Machine-learning estimates, not calculations

Q: What does ML-estimated HSE06 give for interstitial Cr with the Mn_Mg substitutional defect as its nearest neighbour in rock-salt MgO?
A: The binding energy associated with Mn_Mg(+2) + Cr_i(+3) → Mn_Mg–Cr_i(+5) is -1.9 eV.